Machine-learning estimates for known or invented materials (not simulated directly)

Calculations on trigonal MgNiSi2O6 in P-3m1, trigonal with ML-r²SCAN+U, with HSE06's ε∞ yield a low-frequency dielectric constant of 7.